IrAsSe (Pmn21), neutral Ir vacancy defect, Ir-rich / ML-r2SCAN+rVV10 / defect formation energy: 3.9 eV
Er2MnTe (erbium manganese telluride) (Cmcm), neutral Mn vacancy defect, Mn-rich / ML-r²SCAN / defect formation energy: 0.9 eV
SbP3O9 (P-1), neutral O vacancy, O-rich / ML-r²SCAN / defect formation energy: 3.6 eV
Sc2Nd4O9 (P-3c1), neutral O vacancy, O-rich / ML-r²SCAN / defect formation energy: 6.6 eV
V2GaC (R-3m), neutral C vacancy, C-rich / ML-r²SCAN / defect formation energy: 2.1 eV
Mg-Co-Zn compound Mg24Co15Zn10 (R3m), neutral Co vacancy defect, Co-rich / ML-r²SCAN / defect formation energy: 0.1 eV
Mo-Ni compound Mo3Ni (Pnma), neutral Ni vacancy defect, Ni-rich / ML-r²SCAN / defect formation energy: 2.4 eV
Sr-Au-Zn compound SrAu2Zn (Pnma), neutral Sr vacancy defect, Sr-rich / ML-r²SCAN / defect formation energy: 2.9 eV
Ta3As (tantalum arsenide) (Pm-3n), neutral As vacancy defect, As-rich / ML-r²SCAN / defect formation energy: 3.6 eV
Ag2CdSnTe2Se2 (C2), neutral Ag vacancy defect, Ag-rich / ML-r2SCAN+rVV10 / defect formation energy: 0.4 eV
Ba2Hf3Au7 (P42/mmc), neutral Au vacancy, Au-rich / ML-r²SCAN / defect formation energy: 1.6 eV
La12Sn2GeTe12 (Amm2), neutral Ge vacancy defect, Ge-rich / ML-r2SCAN+rVV10 / defect formation energy: 2.4 eV